Estimated by a model fitted to DFT

When an α-Ta(111)/orthorhombic ZrPtGe(001) junction is calculated with ML-predicted r²SCAN+rVV10, the W_sep is 4.73 J/m².

When a monoclinic Nb₂Se(001)/cubic Rb₂SnCl₆(100) junction is calculated with ML-predicted r²SCAN+rVV10 (remark: this method failed a lab check: work of separation), the W_sep is 0.39 J/m².

We ran ML-predicted r²SCAN+rVV10 on a tetragonal Pt₂Si(101)/cubic FeNi₃(100) junction and found that its W_sep is 3.46 J/m².

We ran ML-predicted r²SCAN+rVV10 on a cubic Nb₃Pt(111)/β-Co(100) junction and found that its W_sep is 4.07 J/m².

When a hexagonal LaCu₂(101̄1)/hexagonal BaAgP(112̄0) junction is calculated with ML-predicted r²SCAN+rVV10 (remark: this method failed a lab check: work of separation), the W_sep is 1.49 J/m².

We ran ML-predicted r²SCAN+rVV10 on P63/mcm Ti5Si3(10-11) on P-3m1 CaMg2Sb2(10-11) (remark: this method failed a lab check: work of separation) and found that its W_sep is 1.52 J/m².

We ran ML-predicted r²SCAN+rVV10 on P-3m1 Ta2C(0001) on Fm-3m ThO2(111) (remark: this method failed a lab check: work of separation) and found that its W_sep is 1.71 J/m².

When an orthorhombic perovskite NaMgF₃(010)/cubic K₂O(111) junction is calculated with ML-predicted r²SCAN+rVV10, the W_sep is 0.68 J/m².

We ran ML-predicted r²SCAN+rVV10 on a bcc Cr(100)/orthorhombic Ti₃B₄(001) junction and found that its W_sep is 3.3 J/m².

When TiN(001) on top of VSi-ended V₃Si(001) is calculated with ML-predicted r²SCAN+rVV10 (remark: this method has passed no lab check, and failed one on pairs that react), the W_sep is 2.56 J/m².

When an ε-Cu₁₅Si₄(110)/hexagonal Mo₂GaC(101̄2) junction is calculated with ML-predicted r²SCAN+rVV10, the W_sep is 3.37 J/m².

We ran ML-predicted r²SCAN+rVV10 on a tetragonal WSi₂(110)/cubic Laves phase YPt₂(111) junction and found that its W_sep is 3.86 J/m².

We ran ML-predicted r²SCAN+rVV10 on a cubic YB₁₂(111)/orthorhombic YAlO₃(110) junction (remark: this method failed a lab check: work of separation) and found that its W_sep is 1.52 J/m².

When a hexagonal Ru₂B₃(101̄2)/cubic AgBr(100) junction is calculated with ML-predicted r²SCAN+rVV10 (remark: this method failed a lab check: work of separation), the W_sep is 1.49 J/m².

We ran ML-predicted r²SCAN+rVV10 on Fd-3m NdMg2(100) on Fm-3m KF(100) (remark: this method failed a lab check: work of separation) and found that its W_sep is 0.52 J/m².

We ran ML-predicted r²SCAN+rVV10 on a cubic TiN(100)/anti-K2NiF4-type Ca₄Bi₂O(001) junction (remark: this method failed a lab check: work of separation) and found that its W_sep is 0.65 J/m².

When an orthorhombic Li₂PdO₂(001)/cubic AlP(111)B junction is calculated with ML-predicted r²SCAN+rVV10, the W_sep is 0.38 J/m².

We ran ML-predicted r²SCAN+rVV10 on Ir(001) on top of BaSO₄(100) (remark: this method failed a lab check: a work of adhesion's change between two substrates) and found that its W_sep is 0.7 J/m².

We ran ML-predicted r²SCAN+rVV10 on Tl(0001) on top of YF₃(010) (remark: this method failed a lab check: a work of adhesion's change between two substrates) and found that its W_sep is 0.31 J/m².

We ran ML-predicted r²SCAN+rVV10 on a hexagonal Hf₃Al₃C₅(0001)/trigonal SrMg₂Bi₂(0001) junction (remark: this method failed a lab check: work of separation) and found that its W_sep is 1.43 J/m².

When Im-3m Cs(100) on I-42m V3S(110) is calculated with ML-predicted r²SCAN+rVV10, the W_sep is 0.77 J/m².

When La(001) on top of Na₂O(111) is calculated with ML-predicted r²SCAN+rVV10 (remark: this method failed a lab check: a work of adhesion's change between two substrates), the W_sep is 0.95 J/m².

We ran ML-predicted r²SCAN+rVV10 on a hexagonal YCu₅(101̄0)/cubic Cu₃NbS₄(100) junction (remark: this method failed a lab check: work of separation) and found that its W_sep is 1.97 J/m².

When a cubic Xe(111)/tetragonal Cu₂WS₄(001) junction is calculated with ML-predicted r²SCAN+rVV10, the W_sep is 0.16 J/m².